ML estimates for known or invented materials:

compound & space group & case & functional & remark & result \\
\hline
tetragonal magnesium orthotitanate & - & hydrogen interstitial & ML-DFT-HSE06 & further charges may be stable & (0/-) CTL above the VBM 4.8 eV \\
SrMoBiF & P4/nmm & (101) surface & ML-r²SCAN+rVV10 & - & surface energy γ 0.8 J/m2 \\
a-Co$_{0.7}$Cr$_{0.08}$B$_{0.22}$ & - & - & ML-DFT-r2SCAN & a learned potential made the glass; the modulus is about 15% above a fully relaxed glass's & elastic modulus (E) 183 GPa \\
F-43m HoNiSb(110) on I-43m Li3NbO4(100) & - & - & ML-r²SCAN+rVV10 & this method failed a lab check & work per unit area to separate the interface into two free surfaces 0.9 J/m2 \\
Se$_{17}$H$_{12}$Br$_{2}$N$_{2}$O$_{2}$Ra & P-1 & - & ML-r²SCAN+rVV10 & - & bulk modulus 14 GPa \\
AlInGeO5 & Pnma & at 300 K & ML-DFT-r2SCAN & - & κ$_{L}$ (isotopically pure) 7 W m-1 K-1 \\
Sc10Pa8VCo3 & P3 & - & ML-DFT-r2SCAN & - & modulus of elasticity in shear 36 GPa \\
CaScN$_{2}$ & R-3m & - & ML-DFT-PBEsol & - & formation energy per atom -1.3 eV per atom \\
R-3m Sb$_{2}$Te$_{3}$(0001) with a Fm-3m Ag(100) overlayer & - & - & ML-r²SCAN+rVV10 with HSE06 band edges & this method failed a lab check & n-type Schottky barrier -0.3 eV \\
Sr$_{2}$La$_{4}$Al$_{2}$Ag$_{2}$Pt & C2/m & - & ML-DFT-r2SCAN & - & bulk modulus 39 GPa \\
Sc$_{2}$O$_{2}$Te & I4/mmm & - & ML-DFT-r2SCAN & without LO-TO splitting & maximum zone-center phonon frequency (no LO-TO splitting) 545 1/cm \\
SrPd3CuB & P31m & - & ML-DFT-r2SCAN & - & formation energy per atom -0.4 eV per atom \\
Sr & P63/mmc & dilute Nd solute & ML-DFT-r2SCAN & - & heat of solution with respect to the pure elemental solute 0.6 eV \\
film of Pd(111) on SnO(001) & - & - & ML-r²SCAN+rVV10 & this method failed a lab check & reversible work per unit area to separate the interface into two free surfaces 2.3 J/m2 \\
amorphous Al72Y28 oxide & - & - & ML-r²SCAN with HSE06's shift & a learned potential made the glass; this method failed a lab check & predicted Tauc gap energy E$_{T}$ 5.8 eV \\
Cr$_{8}$FeAl & Pmma & - & ML-DFT-r2SCAN & - & bulk resistivity at room temperature 55 μΩ-cm \\